The numbers that follow are not calculations or measurements: all are machine-learned estimates of what the specified method would give. Some random noise has been added.

Within surrogate r2SCAN, the best-site segregation energy for the NiSi2 (fluorite type)/SiGe(110) heterointerface hosting a single Cu interstitial (remark: an idealized interface) comes to -1.4 eV.
The surrogate HSE06 result for the neutral-pair binding energy of the nearest-neighbour pair of Sb occupying one Ge site and the In_Si substitutional defect in SiGe, ordered as zinc blende (the real alloy is random) is 1.6 eV.
What does surrogate r2SCAN give for the energy of segregation (dopant at the optimal interface site minus dopant in the semiconductor) of an interface between ReSi (relaxed from COD 4124670) and Si(111) containing one Sc atom in an interstitial position (remark: an idealized interface)? -1.7 eV.
Question: For Zr substituting for W immediately neighbouring the Sn-on-W substitution in monolayer WSe2, what is the pair binding strength (energy by which the neutral pair lies below its separate neutral constituents) in surrogate HSE06? Answer: 0.77 eV.
The surrogate HSE06 value of the complex binding energy (sum of the two neutral formation energies minus that of the neutral pair) for a pair of adjacent defects in zinc-blende InP comprising the Cl-on-P substitution and one Zr atom in an interstitial position is 0.2 eV.
For a system consisting of an interface between La3In and SiGe(110) containing substitutional Ga on the Si site (remark: an idealized interface), the surrogate r2SCAN segregation energy (minimum dopant energy over interface sites minus its energy within the semiconductor) is about -0.9 eV.
Modelling an overlayer of In(101) on C-ended W2C(110) (ζ-Fe2N structure) with 11.3 atoms/nm² of O at the buried interface (remark: this method has passed no lab check, and failed one on pairs that react) with surrogate r2SCAN+rVV10, one finds that the work of separation (relaxed separated slabs minus the joined interface, per unit area, with the impurity on its preferred side) is about 1.5 J/m2.
The table lists the surrogate HSE06 neutral binding energy (referenced to the two isolated neutral defects, positive if pairing is favoured) for a defect pair in ZnO (P63mc) with the Se_O substitutional defect next to Bi at a site normally held by O as about -0.2 eV.
Going by surrogate HSE06, the pair binding energy (neutral charge states, negative if unbound) for the first-neighbour pair formed by the Li-on-Si substitution and F at a site normally held by Si in SiGe, ordered as zinc blende (the real alloy is random) should be 1.9 eV.
At the surrogate r2SCAN level, the dopant segregation energy for the Na interstitial at the interface that Ge(111) forms with NiSi2 (fluorite type) (remark: an idealized interface) is -0.88 eV.
The table lists the surrogate r2SCAN relaxed work of separation (impurity left on the energetically preferred surface) for the Cd(0001)/rock salt-type HfC(001) interface with N impurities at 9.3e14 cm⁻² (remark: not checked against measurements) as 0.48 J/m2.
Surrogate HSE06 | interstitial Hf immediately neighbouring the Ti interstitial in BN (F-43m) | defect-pair binding energy (all species neutral, positive for attraction) | 3.22 eV
Checked the surrogate r2SCAN dopant segregation energy (positive if the dopant prefers the semiconductor interior to every interface site) for Al on the Si sublattice at the interface of Sc on SiGe(110) (remark: an idealized interface) and got -0.6 eV.
